LaAs2 (space group I4/mcm)
functional: ML-r2SCAN+rVV10
shear modulus: 36.4 GPa

β-AlInO3/β-Al1.5In0.5O3 on β-Al1.5In0.5O3(001)
functional: an ML model of a dielectric-dependent hybrid + spin-orbit coupling
remark: this method failed a lab check
hole barrier from the first layer into the second: 0.41 eV

Cd2SrIn2O6(110) (space group #12)
functional: ML-r2SCAN
ionization potential: 5.30 eV

AuTi/amorphous SiO2 interface
functional: ML-r2SCAN
remark: a learned potential made the glass; this method failed a lab check
effective work function: 4.13 eV